Surrogate-model predictions for materials that may not exist (not simulated directly).

[ML-r²SCAN with HSE06 band edges] La5Si3/AlN(10-10) interface (remark: this method failed a lab check): Φ_Bn = 2.4 eV
[ML-r²SCAN with HSE06 band edges] Ta3Sn/InGaAs2(110) interface (remark: this method failed a lab check): Φ_Bn = -0.1 eV
[ML-r²SCAN with HSE06 band edges] ScGa2/β-Ga2O3(-201) interface (remark: this method failed a lab check): Φ_Bn = -0.3 eV
[ML-r²SCAN with HSE06 band edges] VNi3/CdZnTe2(001) interface (remark: this method failed a lab check): Φ_Bn = 0.9 eV
[ML-r²SCAN with HSE06 band edges] Co2Si/InP(001) interface (remark: this method failed a lab check): Φ_Bn = 0.4 eV
[ML-r²SCAN with HSE06 band edges] TaS2/Si(001) interface, with Zr segregated at the interface (remark: this method failed a lab check): Φ_Bn = 0.2 eV
[ML-r²SCAN with HSE06 band edges] ReO3 on H-terminated diamond(110) (remark: this method failed a lab check): Φ_Bn = 4.9 eV
[ML-r²SCAN with HSE06 band edges] IrTe2/ZnS(001) interface (remark: this method failed a lab check): Φ_Bn = 2.0 eV
[ML-r²SCAN with HSE06 band edges] Pt2Si/6H-SiC(000-1) interface (remark: this method failed a lab check): Φ_Bn = 0.9 eV
[ML-r²SCAN with HSE06 band edges] NiSb2/Si(001) interface, with S segregated at the interface (remark: this method failed a lab check): Φ_Bn = 0.5 eV
[ML-r²SCAN with HSE06 band edges] CaSn3 on ZnO(10-10) (remark: this method failed a lab check): Φ_Bn = -0.1 eV
[ML-r²SCAN with HSE06 band edges] RhSn2/AlAs(001) interface (remark: this method failed a lab check): Φ_Bn = 0.9 eV
[ML-r²SCAN with HSE06 band edges] Mo3Ga/SiGe(001) interface (remark: this method failed a lab check): Φ_Bn = 0.6 eV
[ML-r²SCAN with HSE06 band edges] Lu on In2AsP(110) (remark: this method failed a lab check): Φ_Bn = -0.2 eV
[ML-r²SCAN with HSE06 band edges] CoSi/GaN(000-1) interface (remark: this method failed a lab check): Φ_Bn = -0.1 eV
[ML-r²SCAN with HSE06 band edges] LaPd5/AlGaN2(10-10) interface (remark: this method failed a lab check): Φ_Bn = 2.2 eV